{"formula": "RhAsS", "sg": "P213", "case": "Br on S's site, in the growth that favours it most", "xc": "ML-r2SCAN with HSE06 band edges", "remark": "further charges may be stable", "formation energy with Fermi level in mid gap [eV]": 1.65}
{"formula": "La3Sc2Ga4NiGe5", "sg": "R3", "xc": "ML-r2SCAN meta-GGA", "formation energy [eV/atom]": -0.73}
{"formula": "Sn(100) on BeAl2O4(101) (olivine structure)", "xc": "ML-r2SCAN+rVV10", "remark": "this method failed a lab check", "work of separation [J/m²]": 0.63}
{"formula": "Sb(01-12)/monolayer PbI2 junction", "xc": "ML-r2SCAN+rVV10 with HSE06 band edges", "remark": "this method failed a lab check", "electron barrier [eV]": -0.01}
{"formula": "NaTa7Nb2C9", "sg": "P2/m", "xc": "ML-r2SCAN meta-GGA", "shear modulus [GPa]": 154}
{"formula": "interface of GaSb0.6875As0.3125 with GaP on GaAs(001)", "xc": "ML-HSE06 + SOC", "remark": "this method failed a lab check", "electron barrier from the first layer into the second [eV]": -0.13}
{"formula": "Ba3V2Se8", "sg": "No. 3", "xc": "ML-r2SCAN+rVV10", "electron effective mass [m_e]": 2.26}
{"formula": "CdAl2Te4", "sg": "No. 227", "case": "pair of Al_Cd and Cd_Al antisite defects, charge: 0", "xc": "ML-r2SCAN meta-GGA", "energy to exchange two nearby atoms [eV]": 0.32}
{"formula": "ZnMn3O7", "sg": "No. 148", "xc": "ML-r2SCAN meta-GGA", "formation energy [eV/atom]": -1.89}
{"formula": "glassy 74SiO2·15GeO2·11MgO", "xc": "ML-r2SCAN+rVV10", "remark": "a learned potential made the glass", "density [g/cm³]": 2.56}
{"formula": "Y2Au on AlN(0001)", "xc": "ML-r2SCAN with HSE06 band edges", "remark": "this method failed a lab check", "electron barrier [eV]": 2.54}
{"formula": "interface of Ga0.8125In0.1875As with Ga0.1875Al0.8125P on InP(001)", "xc": "ML-HSE06 + SOC", "remark": "this method failed a lab check", "electron barrier from the first layer into the second [eV]": 0.22}
{"formula": "K2TeI6", "sg": "No. 14", "case": "point defect Fe_K", "xc": "ML-DD-RSH-CAM", "remark": "further charges may be stable", "transition level above valence band (0/-1) [eV]": 2.70}
{"formula": "IrPSe", "sg": "No. 198", "xc": "ML-HSE06 hybrid DFT", "electronic permittivity": 13.0}
{"formula": "MoB2(10−14) with an Os(0001) overlayer", "xc": "ML-r2SCAN+rVV10", "remark": "this method failed a lab check", "work of separation [J/m²]": 4.35}
{"formula": "Sr2GaSbS5", "sg": "No. 62", "xc": "ML-r2SCAN meta-GGA", "electronic permittivity by r2SCAN": 5.79}
{"formula": "Li2Pt2Ti2O9", "sg": "No. 2", "case": "point defect Ti_Pt, at the allowed chemical potentials that minimize its formation energy", "xc": "ML-r2SCAN with HSE06 band edges", "remark": "further charges may be stable", "formation energy with Fermi level in mid gap [eV]": 0.09}
{"formula": "NaGaH3BP2O10", "sg": "No. 15", "xc": "ML-r2SCAN meta-GGA", "hole mass [m_e]": 6.4}
{"formula": "NbAsS2 (10-11)", "sg": "No. 164", "xc": "ML-BEEF-vdW, on RPBE's structures", "adsorption energy of O by BEEF-vdW [eV]": 0.45}
{"formula": "Na3(CO3)Cl", "sg": "No. 167", "xc": "ML-r2SCAN meta-GGA", "electron effective mass [m_e]": 0.54}
{"formula": "ScPO4(100) with a Pd(111) overlayer", "xc": "ML-r2SCAN+rVV10", "remark": "this method failed a lab check", "work of separation [J/m²]": 0.76}
{"formula": "ZrRuSi/Si(110) contact, with Be segregated at the interface", "xc": "ML-r2SCAN with HSE06 band edges", "remark": "this method failed a lab check", "electron barrier [eV]": 0.39}
{"formula": "Ra2SrWO6", "sg": "No. 148", "case": "point defect H_i", "xc": "ML-r2SCAN with HSE06 band edges", "remark": "further charges may be stable", "transition level above valence band (+1/0) [eV]": 3.73}
{"formula": "La3Te4/CdTe(110) contact", "xc": "ML-r2SCAN with HSE06 band edges", "remark": "this method failed a lab check", "electron barrier [eV]": -0.01}
{"formula": "Ca2HfO4 (010)", "sg": "No. 26", "xc": "ML-r2SCAN meta-GGA", "ionization potential [eV]": 5.67}
{"formula": "Cd2AuInTe4", "sg": "Pmn21", "xc": "ML-r2SCAN+rVV10", "bulk modulus [GPa]": 44.2}
{"formula": "PbZnHfO4", "sg": "Pna21", "xc": "ML-r2SCAN meta-GGA", "estimated band gap [eV]": 3.18}
{"formula": "Y5Ir3 (10-10)", "sg": "No. 178", "xc": "ML-r2SCAN meta-GGA", "work function [eV]": 3.01}
{"formula": "BaSrGe4B6Ir6", "sg": "R3m", "xc": "ML-r2SCAN meta-GGA", "bulk modulus [GPa]": 152}
{"formula": "ordered AgIn0.5Ga0.5Te2", "sg": "No. 82", "case": "point defect H_i", "xc": "ML-HSE06 hybrid DFT", "remark": "further charges may be stable", "transition level above valence band (0/-1) [eV]": 0.88}
{"formula": "glassy 36.1In2O3·14.3Al2O3·25.6ZnO·24.1SnO2", "xc": "ML-r2SCAN+rVV10", "remark": "a learned potential made the glass", "density [g/cm³]": 6.06}
{"formula": "SrTa2NbC3", "sg": "No. 13", "xc": "ML-r2SCAN meta-GGA", "bulk modulus [GPa]": 158}